Estimated by a model fitted to DFT

{"compound": "Al2O3", "space_group": "R-3c", "system": "C migration by the interstitial mechanism, corundum, charge 0", "method": "estimated r2SCAN", "migration barrier [eV]": 2.48}
{"compound": "tetragonal zirconium oxide", "system": "Auᵢ diffusion, 1- charge state", "method": "ML-r2SCAN", "migration barrier [eV]": 1.37}
{"compound": "4H-carborundum", "system": "O–vacancy pair moving on the Si sublattice, 2- charge state", "method": "estimated r2SCAN", "migration barrier [eV]": 4.99}
{"compound": "diamond-cubic elemental silicon", "system": "Ruᵢ diffusion, 1+ charge state", "method": "ML-HSE06", "migration barrier [eV]": 1.01}
{"compound": "ZnSe", "space_group": "F-43m", "system": "Hf migration by the interstitial mechanism, zinc-blende, charge +2", "method": "ML-r2SCAN", "migration barrier [eV]": 1.26}
{"compound": "bixbyite yttrium(III) oxide", "system": "interstitial vanadium diffusion, 1+ charge state", "method": "ML-r2SCAN", "migration barrier [eV]": 1.42}
{"compound": "rutile germanium oxide", "system": "Ptᵢ diffusion, 2+ charge state", "method": "surrogate r2SCAN", "migration barrier [eV]": 1.22}
{"compound": "ZnO", "space_group": "P63mc", "system": "K migration by the vacancy mechanism, wurtzite, on Zn's site, paired with a vacancy of Zn, charge -3", "method": "surrogate r2SCAN", "migration barrier [eV]": 1.54}
{"compound": "Si3N4", "space_group": "P63/m", "system": "As migration by the interstitial mechanism, β-phase, charge +3", "method": "estimated r2SCAN", "migration barrier [eV]": 0.26}
{"compound": "ordered ferroelectric hafnium zirconate", "system": "Feᵢ diffusion, 4+ charge state", "method": "ML-r2SCAN", "migration barrier [eV]": 2.49}
{"compound": "zinc blende cadmium(II) telluride", "system": "Moᵢ diffusion, 4+ charge state", "method": "ML-HSE06", "migration barrier [eV]": 1.42}